Surrogate-model predictions

[ML-predicted HSE] o-HfO2 (space group Pca2_1), Lu_Hf-Cr_i pair: binding energy (positive if they attract) (Lu_Hf(-1) + Cr_i(-3) → Lu_Hf–Cr_i(-4)) = -0.12 eV